These calculated values have been blurred a little, so none is exact

We ran approximate HSE06 hybrid DFT on the Si_Al-Si_Al associate in corundum (Al2O3) and found that its complex binding energy (> 0 is attractive) for (Si_Al–Si_Al)^2+ from Si_Al^+ + Si_Al^+ is -0.5 eV.

We ran approximate HSE06 hybrid DFT on C on O's site next to interstitial H in monoclinic HfO2 (P21/c) and found that its complex binding energy (> 0 is attractive) for neutral pair from neutral constituents is 4.17 eV.

We ran approximate HSE06 hybrid DFT on the Fe_Ga-Al_Ga associate in GaN and found that its complex binding energy (> 0 is attractive) for Fermi energy at the conduction band edge is -0.03 eV.

When the Y_Al-S_N associate in AlN is calculated with approximate HSE06 hybrid DFT, the complex binding energy (> 0 is attractive) for (S_N–Y_Al)^+ from S_N^+ + Y_Al^0 is -0.2 eV.

When the Ge_Si-F_C associate in 4H-SiC is calculated with approximate HSE06 hybrid DFT, the complex binding energy (> 0 is attractive) for (F_C–Ge_Si)^- from F_C^- + Ge_Si^0 is 0.4 eV.

We ran approximate HSE06 hybrid DFT on the Nb_Zr-N_O associate in monoclinic ZrO2 (P21/c, #14) and found that its complex binding energy (> 0 is attractive) for neutral pair from neutral constituents is 2.71 eV.